Properties predicted by machine learning for real and hypothetical materials.

We ran ML-r²SCAN+rVV10 on monoclinic Nb4TlCsO12 in C2/m, #12 and found that its estimated band gap is 2.45 eV.

When monoclinic Hf7SnSr16O32 in Pm, #6 is calculated with ML-PBE0, the estimated band gap is 6.07 eV.

When H_{i} in rhombohedral Bi2Se2S in R3m, #160 is calculated with ML-r²SCAN+rVV10 with HSE06 band edges (remark: further charges may be stable), the transition level above valence band (+1/0) is 1.08 eV.

When SrCuF4 in Cmc21 is calculated with ML-r²SCAN+U, the electron effective mass is 8.9 m_e.

We ran ML-DFT-r2SCAN on trigonal CeLi2As2 in P-3m1, #164 and found that its mean lattice thermal conductivity with one isotope of each element at 300 K by the Boltzmann equation in r2SCAN is 10.4 W/(m K).

We ran ML-r²SCAN and r²SCAN+rVV10 on KHg2VBr8 in P-1 and found that its electronic permittivity is 4.06.

We ran ML-DFT-HSE06 on the (01-12) surface of AgZnScTe3 in R3m (from the bulk band edges) and found that its ionization potential is 5.31 eV.

When vacancy-mediated Na self-diffusion in cubic NbNa3O4 in I-43m, #217 (ion charge: 1, path: the easiest) is calculated with ML-HSE06 on a learned potential's paths, the migration barrier is 0.44 eV.

When the (10-11) face of hexagonal AuNaTe in P63/mmc, #194 is calculated with ML-DFT-r2SCAN, the surface energy is 0.25 J/m2.

We ran ML-r²SCAN+rVV10 on amorphous Ti91B9 oxide (remark: a learned potential made the glass) and found that its density is 3.78 g/cm³.

We ran ML-DFT-r2SCAN on Sc6ZnIn5 in Cmmm and found that its estimated band gap is 0.00 eV.

We ran ML-r²SCAN+rVV10 on the monoclinic MoTe2(001)/trigonal Pd3P2S8(0001) interface (remark: this method failed a lab check) and found that its work of separation is 0.16 J/m².

When Y2MgInCu2Ag2 in I4mm is calculated with ML-DFT-r2SCAN, the shear modulus is 31.1 GPa.

When the (001) surface of CaAgScTe3 in P21/m (from the bulk band edges) is calculated with ML-r²SCAN+rVV10, the ionization potential is 4.98 eV.

When hexagonal Y6SiPAu10 in P63mc, #186 is calculated with ML-DFT-r2SCAN, the plasma frequency is 2.57 eV.

When glassy As31S18Te51 is calculated with ML-DFT-HSE06 (remark: a learned potential made the glass), the estimated gap without tail states is 1.49 eV.

When an amorphous SiO2/HfO2 stack with an oxide layer whose cations are 50% dysprosium and 50% yttrium is calculated with ML-DFT-r2SCAN (remark: a learned potential made the glass; this method failed a lab check; the HfO2 is largely crystalline), the threshold shift is -0.390 V.

We ran ML-r²SCAN+rVV10 on glassy Si0.64Sr0.18Al0.18OxNy (N/(N+O) = 0.3) (remark: a learned potential made the glass) and found that its density is 3.08 g/cm³.

When rhombohedral V2Ni2EuO8 in R-3, #148 is calculated with ML-r²SCAN+U, the estimated band gap is 0.15 eV.

When amorphous Ge23Si16Se45Te16 is calculated with ML-r²SCAN+D3 (remark: a learned potential made the glass), the formation energy is -0.19 eV/atom.

We ran ML-DFT-HSE06 on the (100) surface of Mg4P6ON12 in I-43m (from the bulk band edges) and found that its ionization potential is 7.02 eV.

When glassy As23Si14Te63 is calculated with ML-r²SCAN+rVV10 (remark: a learned potential made the glass), the density is 4.98 g/cm³.

When the (100) face of tetragonal IrRu2V5 in I4/mmm, #139 is calculated with ML-DFT-r2SCAN, the work function is 4.38 eV.

We ran ML-DFT-r2SCAN on As/Pt site exchange in tetragonal PtBaAs in I41md, #109 (charge: 0) and found that its energy to exchange two nearby atoms is 1.27 eV.

We ran ML-r²SCAN+rVV10 with HSE06 band edges on C2/c SnNb2O6(100) on F-43m InP(110), fit 3 and found that its valence offset (film less substrate) is -0.47 eV.

When monolayer ZrS2 on NbC(100) is calculated with ML-r²SCAN+rVV10, the unrelaxed work of separation is 1.06 J/m².

We ran ML-DFT-r2SCAN on the (112) face of orthorhombic NbSSi in Pnma, #62 and found that its work function is 4.50 eV.

When Ca33La4Sb30Au3 in I-43d is calculated with ML-DFT-r2SCAN, the estimated band gap is 0.00 eV.

When orthorhombic YMg3Al36SiNi in Cmmm, #65 is calculated with ML-DFT-r2SCAN, the resistivity at 300 K is 14.9 μΩ cm.

When amorphous As20Si11Ga10Te59 is calculated with ML-r²SCAN+D3 (remark: a learned potential made the glass), the formation energy is -0.01 eV/atom.

When orthorhombic SrLiAsO4 in Pna21, #33 is calculated with ML-DFT-r2SCAN (remark: without LO-TO splitting), the highest zone-center phonon is 880 cm-1.

We ran ML-r²SCAN+rVV10 with HSE06 band edges on a Fe(110) coating on Y2Si2O7(110) (thortveitite type) and found that its electron barrier is 2.20 eV.